At the ML-r2SCAN, quasi-harmonic to first order level, Y28Zn7Ni5Ge24 (space group P4/mmm) shows a direction-averaged linear expansion coefficient α_L(300 K) computed with the r2SCAN functional of 11.9 ppm/°C. At the ML-HSE06 level, Nd2CuInS5 (space group Pnma) shows an electronic part of the relative permittivity (ε_el) of 7.70. According to ML-r2SCAN, quasi-harmonic to first order, Bi6TeO12 (space group R-3) has a direction-averaged linear expansion coefficient α_L(300 K) computed with the r2SCAN functional of 8.6 ppm/°C. According to ML-r²SCAN, Zr69N31 glass (at.%) (remark: a learned potential made the glass) has a volumetric mass density of 6.45 g/cc. At the ML-r²SCAN level, LiMnSb (space group P63/mmc) shows a shear modulus of 25.9 GPa. According to ML-r²SCAN, Ba4Zn3Ag2Pt10 (space group P3m1) (remark: without LO-TO splitting) has a highest optical phonon frequency at Γ of 228 1/cm. According to ML-r²SCAN, a Ca2Cu3(011) slab (space group Immm) has a WF of 2.74 eV. At the ML model of the study of adsorption in HSE06+D4 (starting from r2SCAN's structures) level, the (001) surface of Ca2Ag3In2 (space group C2/m) shows an energy of adsorption of COOH from the D4-corrected HSE06 hybrid functional of -1.62 eV. At the ML-HSE06 level, Ag2HgSiTeSe3 (space group Cm) shows an electronic part of the relative permittivity (ε_el) of 8.1. According to ML-r²SCAN, Tc3Ti on amorphous ZrO2 (remark: a learned potential made the glass) has a rigid work of separation of 3.21 J/m^2. At the ML-r²SCAN level, Ga5Re3 (space group P4/mmm) shows an enthalpy of formation of 0.10 eV atom⁻¹. At the ML-r²SCAN level, Nb as a dilute alloying solute in Mn (space group I-43m) shows a solution energy E_sol (elemental solute reference) of -0.26 eV.